Surrogate-model predictions

When vanadium migration by the interstitial mechanism in HfO2 [P21/c] (monoclinic, charge +1) is calculated with surrogate DFT (r2SCAN), the migration barrier is 2.88 eV.